# Estimates from a network trained on simulations for possibly hypothetical materials

We ran ML-r2SCAN+rVV10 with HSE06 band edges on Pnma Co2Si(100) on R-3m Ba2NF(10-14) (remark: this method failed a lab check) and found that its n-SBH is 0.5 eV.
When magnesium(10-11) (P6_3/mmc)/cadmium telluride (110) (F-43m) is calculated with ML-r2SCAN+rVV10 with HSE06 band edges (remark: this method failed a lab check), the n-SBH is 0.1 eV.
We ran ML-r2SCAN+rVV10 with HSE06 band edges on FeAl6(111) (Cmcm)/tin dioxide (100) (P4_2/mnm) (remark: this method failed a lab check) and found that its n-SBH is -0.5 eV.
When Pnnm NiSb2(101) on I-42m Cu2ZnSiTe4(001) is calculated with ML-r2SCAN+rVV10 with HSE06 band edges (remark: this method failed a lab check), the n-SBH is 0.5 eV.